Rough figures, taken from calculations and perturbed at random

[approximate HSE06] 4H-silicon carbide in P6₃mc, hexagonal, defect pair of a Cl substitutional on C and Si on the C site (Cl(C)–Si(C)): binding energy (positive if they attract) (Fermi level at the conduction band's bottom) = 0.23 eV
[approximate HSE06] zinc-blende ZnSe in F-43m, Se vacancy (remark: at or just beyond a band edge in HSE06): transition level below conduction band (0/-2) = 0.24 eV
[approximate r2SCAN] GeO2 in P42/mnm, Mo migration by the interstitial mechanism, rutile, charge +5, unpaired electrons: 1 (remark: r2SCAN's barrier changed by +0.49 eV from the smaller supercell to the larger, so it may not be converged in the cell's size): migration barrier (along [0 1 0]) = 2.31 eV
[approximate HSE06] diamond cubic Si in Fd-3m, Zn on Si's site next to Zn on Si's site: transition level above valence band (+1/0) = 0.14 eV
[approximate HSE06] monoclinic ZrO2 in P21/c, Cl on O's site next to interstitial H: transition level above valence band (0/-1) = 4.63 eV
[approximate HSE06] monoclinic hafnia, defect pair of a Sc substitutional on Hf and a Zr substitutional on Hf (Sc(Hf)–Zr(Hf)): binding energy (positive if they attract) (Sc_Hf(0) + Zr_Hf(0) → Sc_Hf–Zr_Hf(0)) = -0.03 eV
[approximate HSE06] zinc-blende SiGe in F-43m, vacancy of Si next to interstitial F, an ordered alloy (remark: v_Si–F_i(+1) can rearrange into a lower defect; F_i(+1) can rearrange into a lower defect; F_i can rearrange into a lower defect): binding energy (positive if they attract) (v_Si(0) + F_i(+1) → v_Si–F_i(+1)) = 1.89 eV
[approximate HSE06] rutile TiO2 in P42/mnm, Nb on Ti's site next to interstitial H (remark: sensitive to the host's soft mode): transition level above valence band (+2/0) = 3.31 eV
[approximate HSE06] diamond-cubic Ge in Fd-3m, As on Ge's site next to a vacancy of Ge: binding energy (positive if they attract) (between neutral defects) = 1.77 eV
[approximate HSE06] magnesium oxide in Fm3̄m, cubic, defect pair of a B substitutional on Mg and a Na substitutional on Mg (B(Mg)–Na(Mg)) (remark: some electrons of B_Mg(-2) may be the host's own): binding energy (positive if they attract) (Fermi level at the conduction band's bottom) = -0.27 eV
[approximate HSE06] ZrSiO4 in I41/amd, Al on Si's site next to F on O's site: binding energy (positive if they attract) (between neutral defects) = 6.42 eV
[approximate r2SCAN] gallium nitride in P6₃mc, hexagonal, diffusion of interstitial Ge, wurtzite, +2 charge state: migration barrier (within the (0 0 1) plane) = 0.59 eV
[approximate HSE06] β-gallium(III) oxide, defect pair of a N substitutional on O and a Zn substitutional on Ga (N(O)–Zn(Ga)): binding energy (positive if they attract) (Fermi level at mid-gap) = -0.12 eV
[approximate HSE06] IGZO in P2/m, monoclinic, defect pair of an Al substitutional on Zn and a Si substitutional on Ga (Al(Zn)–Si(Ga)), chemically ordered alloy: binding energy (positive if they attract) (between neutral defects) = -0.24 eV
[approximate HSE06] 2H-WS2 in P63/mmc, vacancy of W next to a vacancy of W (remark: v_W–v_W(-3) may not be converged; v_W(-3) may not be converged): binding energy (positive if they attract) (Fermi level at the conduction band's bottom) = 0.39 eV
[approximate HSE06] zircon-type hafnium silicate, defect pair of a B substitutional on Si and a P substitutional on Si (B(Si)–P(Si)) (remark: some electrons of B_Si–P_Si(-4) may be the host's own; B_Si–P_Si(-4) may not be converged; some electrons of P_Si(-5) may be the host's own; P_Si(-5) may not be converged): binding energy (positive if they attract) (Fermi level at the conduction band's bottom) = -0.99 eV